According to ML-r2SCAN meta-GGA, Na3SbO3 [I-43m] has a high-frequency dielectric constant of 3.23. At the ML-r2SCAN meta-GGA level, Bi2O2BrF [P4mm] shows a high-frequency dielectric constant ε_∞ (r2SCAN) of 5.45. At the ML-r2SCAN meta-GGA level, H7Si14C14O3 [R-3] shows a high-frequency dielectric constant ε_∞ (r2SCAN) of 4.13. At the ML-r2SCAN meta-GGA level, Sm3Si2Sb2Cl3O11 [P21] shows a high-frequency dielectric constant ε_∞ (r2SCAN) of 3.72. At the ML-r2SCAN+U and HSE06 level, MnLi3O2F2 [Pccm] shows a high-frequency dielectric constant of 2.98. According to ML-r2SCAN meta-GGA, sodium bifluoride [R-3m] has a high-frequency dielectric constant of 1.86. At the ML-HSE06 hybrid DFT level, U2Fe3SnS9 (uranium iron tin sulfide) [Ima2] shows a high-frequency dielectric constant of 9.3. According to ML-r2SCAN meta-GGA, ZnAg2GeS4 [Pc] has a high-frequency dielectric constant ε_∞ (r2SCAN) of 6.29. At the ML-HSE06 hybrid DFT level, Nb3KO5F6 [P-3m1] shows a high-frequency dielectric constant of 3.03. At the ML-r2SCAN and r2SCAN+rVV10 level, the Hf-Ni-Ga-Bi compound Hf2Ni2GaBi [I-42d] shows a high-frequency dielectric constant of 20.3. According to ML-HSE06 hybrid DFT, CsWF6 (cesium tungsten fluoride) [C2] has a high-frequency dielectric constant of 2.07. At the ML-r2SCAN meta-GGA level, Sr2TaN3 (strontium tantalum nitride) [Cmc21] shows a high-frequency dielectric constant of 4.92. According to ML-HSE06, on the structure from r2SCAN, SrFeGaO4 (strontium iron gallium oxide) [P4122] has a high-frequency dielectric constant of 3.84. According to ML-r2SCAN meta-GGA, Li3AuSe2 (lithium gold selenide) [Ibam] has a high-frequency dielectric constant of 5.40. According to ML-HSE06 hybrid DFT, Ba6U4Mo3O22 (barium uranium molybdenum oxide) [P-1] has a high-frequency dielectric constant of 5.31. According to ML-HSE06 hybrid DFT, Ba2Sr6As3Pt2Au3 [P-1] has a high-frequency dielectric constant of 11.4. According to ML-r2SCAN meta-GGA, TiHfBiAgO6 [R3] has a high-frequency dielectric constant of 5.79. At the ML-HSE06 hybrid DFT level, Cs4SnTe4 [P-43m] shows a high-frequency dielectric constant of 4.06. At the ML-HSE06 hybrid DFT level, Ba2Ca3Zn5Te5O5 [P63mc] shows a high-frequency dielectric constant of 5.51. At the ML-HSE06 hybrid DFT level, BiGaS3 (bismuth gallium sulfide) [P4322] shows a high-frequency dielectric constant of 7.38. According to ML-HSE06 hybrid DFT, FeAsPb2O6 [P-42m] has a high-frequency dielectric constant of 5.44. At the ML-HSE06 hybrid DFT level, Ba5Si2O10 [C2221] shows a high-frequency dielectric constant of 3.16. According to ML-r2SCAN and r2SCAN+rVV10, Ba2MgS3 (barium magnesium sulfide) [Pnma] has a high-frequency dielectric constant of 4.57. At the ML-HSE06 hybrid DFT level, InBa3Se4Cl [I4/mcm] shows a high-frequency dielectric constant of 5.10.